This document contains no calculations or measurements, only machine-learned estimates of what each named method would give. Some random noise has been added.

Within ML-predicted HSE06, the total binding energy (fully separated minus clustered, neutral charge states throughout) for the TeIn2V cluster in Ge comes to about 4.1 eV.
For an interstitial zinc atom placed at the Ca5Si3-on-Ge(111) interface (remark: an idealized interface), the ML-predicted r2SCAN interfacial dopant segregation energy is -2.6 eV.
The predicted association energy (positive means attraction) for neutral pair from neutral constituents for a pair made of P on the Al site and an interstitial Ta atom (P_Al–Ta_i) in theta-Al2O3, using ML-predicted HSE06, is 4.96 eV.
The ML-predicted HSE06 data give the E_bind for neutral pair from neutral constituents (isolated defects minus complex) for a defect pair of interstitial hafnium and beryllium at the gallium position in beta-Ga2O3 (No. 12) as about 5.4 eV.
Turning to one bismuth atom in place of a host Si atom at the interface between Nb3Rh and Si(110) (remark: an idealized interface), the ML-predicted r2SCAN segregation energy per atom (most stable interface position minus a position inside the semiconductor) amounts to -1.0 eV.
The ML-predicted r2SCAN+rVV10 prediction for the film-substrate work of separation (including relaxation, with the impurity remaining on the surface where it is more stable) of Pt(001) in contact with IrO2(100) across an interface containing 9.4e14 titanium atoms per square centimetre (remark: this method has passed no lab check, and failed one on pairs that react) is 2.2 J/m².
Based on ML-predicted r2SCAN, the dopant segregation energy for the YCu2/Si(111) interface with antimony at a site normally held by Si (remark: an idealized interface) is estimated at -1.2 eV.
The pairing energy for neutral pair from neutral constituents (positive means attraction) for the (In_Al + Au_i) complex in 2H-AlN, according to ML-predicted HSE06, is about 0.0 eV.
For the pair binding energy for neutral pair from neutral constituents (positive = bound) for a nearest-neighbor Sb_O–Al_Ge pair in tetragonal germanium oxide, the ML-predicted HSE06 value is about 1.8 eV.
For interstitial Ag next to interstitial Zr in rutile TiO2 (P42/mnm), ML-predicted HSE06 gives the pairing energy for neutral pair from neutral constituents (> 0 is attractive) as -0.27 eV.
Using ML-predicted r2SCAN, we find that the interface segregation energy (referenced to the dopant inside the semiconductor, negative if the best interface site attracts it) for a substitutional boron atom located at the Si(001)/Pd boundary (remark: an idealized interface) is about -0.97 eV.
The ML-predicted r2SCAN segregation energy per dopant atom for interstitial nickel sitting between the Be film and the SiGe(001) surface (remark: an idealized interface) is -1.8 eV.
Question: For S replacing O adjacent to Mn replacing Cu in dicopper oxide (Pn-3m), what is the binding energy (neutral pair from neutral constituents, positive means attraction) in ML-predicted HSE06? Answer: -0.05 eV.
[ML-predicted HSE06] The pair binding energy (energy of the isolated neutral defects minus that of the neutral pair) for a single lithium atom replacing Mo and an added hafnium atom on top of the layer side by side in monolayer MoSe2 is 5.4 eV.
The ML-predicted r2SCAN+rVV10 result for the relaxed separation energy per unit area of the interface between Pd(001) and TiN(001) containing a sheet density of 8.4e14 sulfur atoms per cm² (remark: this method has passed no lab check, and failed one on pairs that react) is 1.4 J/m².
ML-predicted HSE06 puts the pair stabilization energy (energy saved by combining two neutral defects into a neutral complex) for a complex of a single hafnium adatom and the hydrogen adatom at nearest-neighbour separation in monolayer WS2 at 1.6 eV.
With ML-predicted r2SCAN, the relaxed separation work (lower of the values for leaving the impurity on the film or on the substrate) for the Pd(001)/baddeleyite-structured HfO2(-111) boundary decorated with fluorine at a coverage of 0.17 ML (remark: not checked against measurements) is 1.0 J/m².
We consider the La–Cu complex (La_{Si}–Cuᵢ) in elemental silicon (Si), for which the ML-predicted HSE06 binding energy Eb (neutral pair from neutral constituents, > 0 is attractive) is 2.7 eV.
